Within ML-r2SCAN, As2Cs2MnO6 (P21) is found to have an elastic modulus c12 of 23 GPa.

AsLa4Se2Sn (P2/m) was studied in ML-r2SCAN+rVV10, where its elastic modulus c12 equals 34 GPa.

GaIrO6Ra3 (R-3c) was studied in ML-r2SCAN, where its elastic modulus c12 equals 83 GPa.

Y10MnN10 (Ama2) was studied in ML-r2SCAN, where its elastic modulus c12 equals 79 GPa.

Within ML-r2SCAN, Ti10Sn6B (P-31m) is found to have an elastic modulus c12 of 82 GPa.

Within ML-r2SCAN, Ag3Al4CuY2 (Pnma) is found to have an elastic modulus c12 of 60 GPa.

PdY2Zn7 (P-4m2) was studied in ML-r2SCAN, where its elastic modulus c12 equals 80 GPa.

Sb5Se5Si (C2/m) was studied in ML-r2SCAN+rVV10, where its elastic modulus c12 equals 21 GPa.